Estimated by a model fitted to DFT

We ran ML-r2SCAN+rVV10 on a W2C (101) (Pbcn)/MnIr (110) (P4/mmm) junction and found that its work of separation is 4.45 J m-2.

When the Pt3Sn (111)–GaN (10−10) (wurtzite structure) interface is calculated with ML-r2SCAN+rVV10 (remark: this method failed its lab check), the work of separation is 1.96 J m-2.

When P213 RhSi(100) on Im-3m Mo(110) is calculated with ML-r2SCAN+rVV10, the work of separation is 4.27 J m-2.

We ran ML-r2SCAN+rVV10 on a Nb (110) (Im-3m)/Zn2V2O7 (110) (C2/m) junction (remark: this method failed a lab check: work of separation) and found that its work of separation is 2.86 J m-2.

When a KHoS2 (10-14) (R-3m)/TaRuSb (110) (F-43m) junction is calculated with ML-r2SCAN+rVV10, the work of separation is 1.14 J m-2.

We ran ML-r2SCAN+rVV10 on a TiAlN2 (001) (P4/mmm) [rock salt (100)]/TbMg (100) (Pm-3m) junction and found that its work of separation is 2.3 J m-2.

We ran ML-r2SCAN+rVV10 on an InP (110) (F-43m)/BaSnF6 (11-20) (R-3) junction and found that its work of separation is 0.29 J m-2.

We ran ML-r2SCAN+rVV10 on a PrH2 (111) (Fm-3m)/Pd3Te2 (021) (Cmcm) junction and found that its work of separation is 2.04 J m-2.

When a CrSb (0001) (P63/mmc)/Ag (100) (Fm-3m) junction is calculated with ML-r2SCAN+rVV10, the work of separation is 1.46 J m-2.

When P6/mmm HfB2(10-11) on F-43m AgI(100) is calculated with ML-r2SCAN+rVV10 (remark: this method failed a lab check: work of separation), the work of separation is 1.12 J m-2.

We ran ML-r2SCAN+rVV10 on P-6m2 WN(0001) on Im-3m W(110) and found that its work of separation is 7.39 J m-2.

When a FeCo (110) (Pm-3m)/NaInSe2 (10-11) (R-3m) junction is calculated with ML-r2SCAN+rVV10 (remark: this method failed a lab check: work of separation), the work of separation is 1.69 J m-2.

When a Ta2B (001) (I4/mcm)/SrNb4O6 (001) (P4/mmm) junction is calculated with ML-r2SCAN+rVV10, the work of separation is 3.21 J m-2.

When a LaPb3 (111) (Pm-3m)/Hf2S (0001) (P63/mmc) junction is calculated with ML-r2SCAN+rVV10, the work of separation is 2.8 J m-2.

We ran ML-r2SCAN+rVV10 on a KLaO2 (10-14) (R-3m)/La2Sn2O7 (100) (Fd-3m) junction and found that its work of separation is 1.33 J m-2.

We ran ML-r2SCAN+rVV10 on a TaGe2 (10-10) (P6222)/Hf5Al3N (10-10) (P63/mcm) junction and found that its work of separation is 3.01 J m-2.

When a Pd2B (101) (Pnnm)/BaAg5 (0001) (P6/mmm) junction is calculated with ML-r2SCAN+rVV10, the work of separation is 2.41 J m-2.

When a SiGe (110) (F-43m)/AgAlTe2 (101) (I-42d) junction is calculated with ML-r2SCAN+rVV10, the work of separation is 1.13 J m-2.

When Pm-3m KHgF3(110) on Pmn21 Cu2MgSiS4(010) is calculated with ML-r2SCAN+rVV10, the work of separation is 0.65 J m-2.

When a Fe2B (101) (I4/mcm)/HfTe2 (0001) (P-3m1) junction is calculated with ML-r2SCAN+rVV10, the work of separation is 0.93 J m-2.

When the Al3Sc (111)–Ti-terminated CaTiO3 (010) (orthorhombic perovskite structure) interface is calculated with ML-r2SCAN+rVV10 (remark: this method failed a lab check: a work of adhesion's change between two substrates), the work of separation is 1.56 J m-2.

We ran ML-r2SCAN+rVV10 on a VTc (110) (Pm-3m)/FeNi3 (110) (Pm-3m) junction and found that its work of separation is 5.21 J m-2.

We ran ML-r2SCAN+rVV10 on I41/amd YSi2(001) on Fm-3m LiBr(100) (remark: this method failed a lab check: work of separation) and found that its work of separation is 0.39 J m-2.

We ran ML-r2SCAN+rVV10 on a NbAs (001) (I41md)/NaI (110) (Fm-3m) junction (remark: this method failed a lab check: work of separation) and found that its work of separation is 0.9 J m-2.

We ran ML-r2SCAN+rVV10 on Pm-3m Ba3SnO(110) on R-3m Ba2NF(10-14) (remark: this method failed a lab check: work of separation) and found that its work of separation is 0.53 J m-2.

We ran ML-r2SCAN+rVV10 on a PdGe (101) (Pnma)/Ti2O (01-11) (P-3m1) junction and found that its work of separation is 2.84 J m-2.

When a Bi3Se4 (0001) (R-3m)/LuIr2 (110) (Fd-3m) junction is calculated with ML-r2SCAN+rVV10, the work of separation is 2.41 J m-2.

When a La2BiO2 (103) (I4/mmm)/SrAs (10-10) (P-62m) junction is calculated with ML-r2SCAN+rVV10 (remark: this method failed a lab check: work of separation), the work of separation is 1.03 J m-2.

We ran ML-r2SCAN+rVV10 on La(001) on Al-ended Nb2AlC(0001) (211 MAX structure) (remark: this method has passed no lab check, and failed one on pairs that react) and found that its work of separation is 2.29 J m-2.

We ran ML-r2SCAN+rVV10 on a ZrRh3 (100) (Pm-3m)/SrSnO3 (001) (Pnma) junction (remark: this method failed a lab check: work of separation) and found that its work of separation is 2.74 J m-2.

When Pnnm InS(100) on Cmce KO(110) is calculated with ML-r2SCAN+rVV10, the work of separation is 0.57 J m-2.

When a BaO2 (001) (I4/mmm)/CoAsS (100) (Pca21) junction is calculated with ML-r2SCAN+rVV10, the work of separation is 1.24 J m-2.